| crystal | symmetry | system | method | remark | result |
|---|---|---|---|---|---|
| Sb₂NiPdSi₂ | Pm | - | ML-hybrid DFT (HSE06) | - | predicted bandgap 0.0 eV |
| Mg₂GaTaN₄ | Pmn2₁ | - | ML-DFT (r2SCAN) | - | K0 150 GPa |
| C₉H₆FNO₃Cl | P1̄ | - | ML-r2SCAN+rVV10 | - | CBM effective mass 6 m₀ |
| Rb₄Tl₆Zn₅Ge₅S₂₀ | I4̄2m | - | ML-HSE06 with spin-orbit coupling where it matters, averaged at 300 K, over all directions | - | average effective mass of holes with the HSE06 hybrid functional 1.3 m₀ |
| YIn on AlAs(001) | - | - | ML-r2SCAN with HSE06 band edges | this method failed a lab check | n-SBH 0.4 eV |
| NdAl3O6 | C2/c | - | ML-hybrid DFT (HSE06) | - | ε∞ 3.2 |
| Ni₃Sn₄(001) covered by SnS(100) | - | - | ML-r2SCAN+rVV10 | this method failed a lab check | interfacial work of separation 0.8 J m-2 |
| HgSc₂F₆ | Fd3̄m | H interstitial defect | an ML model of the study of a defect (r2SCAN+rVV10, against HSE06's band edges) | further charges may be stable | formation energy of the defect with the Fermi level at mid-gap, under growth conditions that favour it 1.9 eV |
| K₆MnZrSrO₄F₈ | C2/m | - | ML-r2SCAN+rVV10 | - | K0 60 GPa |
| BaSiN₂(101) | I4̄2d | - | ML-DFT (r2SCAN) | - | γ_surf 1.1 J m-2 |
| TaP(101)/tetragonal PbTiO₃(100) stack | - | - | ML-r2SCAN+rVV10 with HSE06 band edges | this method failed a lab check | n-SBH 0.4 eV |
| ZrSiSe/ML MoSe₂ contact | - | - | ML-r2SCAN+rVV10 | - | unrelaxed interfacial cleavage energy 0.3 J m-2 |
| Hf₂Ta₃C₄Bi₂(0001) | P3̄m1 | - | ML-DFT (PBEsol) | - | electron work function 3.9 eV |
| ZnGaSnSb₃ | I4̄ | - | ML-r2SCAN+rVV10 | - | effective mass of a hole (m*h) 0.26 m₀ |
| a-Ga₀.₁₄Si₀.₁₂Se₀.₂₄S₀.₅ | - | - | an ML model of a learned potential | - | dens. 2.8 g/cc |
| ordered Y₂Se₀.₅S₂.₅(201) | C2/m | - | ML-DFT (r2SCAN) | - | γ_surf 0.5 J m-2 |